Estimates, from a fitted model

The ML-estimated band gap of K2Ag2SiS4 equals 3.04 eV.